Within ML-r2SCAN, a neutral vacancy on the Ca sublattice (VCa) in orthorhombic Ca5Nb5O17 (Pnnm, no. 58) (calcium chemical potential at its upper limit) is found to have a defect formation energy of 3.0 eV.
Within ML-r2SCAN+rVV10, a neutral F vacancy in KRe2O4F7 (P2/c) (F-rich) is found to have a defect formation energy of 3.7 eV.
Within ML-r2SCAN, a neutral vacancy on the N sublattice (VN) in hexagonal ZrNb2N3 (P6_3/mmc, no. 194) (nitrogen chemical potential at its upper limit) is found to have a defect formation energy of 2.6 eV.
Within ML-r2SCAN, a neutral B vacancy in TiB2 (P6/mmm) (B-rich) is found to have a defect formation energy of 3.5 eV.
A neutral vacancy on the Rh sublattice (VRh) in orthorhombic Zr2RhSi (Pmc2_1, no. 26) (rhodium chemical potential at its upper limit) was studied in ML-r2SCAN, where its defect formation energy equals 2.9 eV.
A neutral vacancy on the Rh sublattice (VRh) in rhombohedral RhAlO3 (R32, no. 155) (rhodium chemical potential at its upper limit) was studied in ML-r2SCAN, where its defect formation energy equals 3.5 eV.
Within ML-r2SCAN, a neutral vacancy on the Cl sublattice (VCl) in orthorhombic Cs2AgClF8 (Immm, no. 71) (chlorine chemical potential at its upper limit) is found to have a defect formation energy of 3.2 eV.
Within ML-r2SCAN+rVV10, a neutral vacancy on the Se sublattice (VSe) in cubic Zn3BeSe4 (P-43m, no. 215) (selenium chemical potential at its upper limit) is found to have a defect formation energy of 3.7 eV.
A neutral Li vacancy in Li5Ag15Po3 (P-3) (Li-rich) was studied in ML-r2SCAN, where its defect formation energy equals 1.4 eV.
Within ML-r2SCAN+rVV10, a neutral vacancy on the Hf sublattice (VHf) in monoclinic Hf(CN2)2 (P2_1/c, no. 14) (hafnium chemical potential at its upper limit) is found to have a defect formation energy of 11.0 eV.
A neutral Sc vacancy in Y4Sc3S8 (C2/m) (Sc-rich) was studied in ML-r2SCAN, where its defect formation energy equals 1.4 eV.
Within ML-r2SCAN+rVV10, a neutral vacancy on the Hg sublattice (VHg) in tetragonal ordered Hg0.5Cd0.5Te (P-4m2, no. 115) (mercury chemical potential at its upper limit) is found to have a defect formation energy of 1.5 eV.
A neutral vacancy on the O sublattice (VO) in orthorhombic BaTeO4 (Pbcn, no. 60) (oxygen chemical potential at its upper limit) was studied in ML-PBE0, where its defect formation energy equals 2.0 eV.
A neutral vacancy on the H sublattice (VH) in tetragonal Ag5Cu3HP4O16 (I4_1/a, no. 88) (hydrogen chemical potential at its upper limit) was studied in ML-r2SCAN+U, where its defect formation energy equals 2.1 eV.
Within ML-r2SCAN, a neutral vacancy on the Ti sublattice (VTi) in orthorhombic Ti5Zn6In (Immm, no. 71) (titanium chemical potential at its upper limit) is found to have a defect formation energy of 1.7 eV.
Within ML-r2SCAN, a neutral vacancy on the Pt sublattice (VPt) in tetragonal Pt4Ni5Al10 (P4/m, no. 83) (platinum chemical potential at its upper limit) is found to have a defect formation energy of 1.8 eV.
Within ML-r2SCAN, a neutral vacancy on the Co sublattice (VCo) in η-Mo6Co6C (cobalt chemical potential at its upper limit) is found to have a defect formation energy of 1.8 eV.
Within ML-r2SCAN, a neutral vacancy on the N sublattice (VN) in tetragonal Cr8AlSi7N16 (P-4, no. 81) (nitrogen chemical potential at its upper limit) is found to have a defect formation energy of 2.4 eV.
Within ML-r2SCAN, a neutral Ca vacancy in CaIrAl (Pnma) (Ca-rich) is found to have a defect formation energy of 2.7 eV.
A neutral vacancy on the S sublattice (VS) in monoclinic Hf4Co3S8 (C2/m, no. 12) (sulfur chemical potential at its upper limit) was studied in ML-r2SCAN, where its defect formation energy equals 3.7 eV.
A neutral vacancy on the Ag sublattice (VAg) in monoclinic Ag2B2SeS3 (C2, no. 5) (silver chemical potential at its upper limit) was studied in ML-r2SCAN+rVV10, where its defect formation energy equals 0.5 eV.
Within ML-r2SCAN, a neutral vacancy on the Al sublattice (VAl) in monoclinic CuAl2O4 (P2_1/c, no. 14) (aluminum chemical potential at its upper limit) is found to have a defect formation energy of 10.7 eV.
Within ML-r2SCAN, a neutral vacancy on the N sublattice (VN) in orthorhombic Ti3TaN2 (Cmcm, no. 63) (nitrogen chemical potential at its upper limit) is found to have a defect formation energy of 3.9 eV.
A neutral vacancy on the Ni sublattice (VNi) in cubic FeNiGa (F-43m, no. 216) (nickel chemical potential at its upper limit) was studied in ML-r2SCAN, where its defect formation energy equals 0.9 eV.